Estimates, from a fitted model

For each compound: ML-estimated forbidden gap [eV]; ML-estimated linear thermal expansion coefficient [10⁻⁶ K⁻¹]; ML-estimated Debye temperature [K]; ML-estimated enthalpy of formation [eV/atom]; ML-estimated bulk modulus [GPa]
RbMnAsO4 [P21], 3.53 16.9 310 -1.94 44
Cu4Br6O19, 2.76 27.0 259 -0.20 27
Cs3Sb1.6Bi0.4Cl9, 2.84 34.2 150 -1.59 14
Ba$_2$Sn$_{0.4}$Ti$_{0.6}$O$_4$, 3.54 12.1 369 -3.08 110
SnPr$_2$B$_2$O$_8$, 4.51 7.9 480 -3.07 140
NAlB$_{14}$, 2.02 6.0 1170 -0.21 200
Re$_3$O$_7$F$_7$, 3.96 32.0 188 -1.90 15
CsDy0.95Gd0.05ZnS3, 3.33 18.4 219 -1.79 32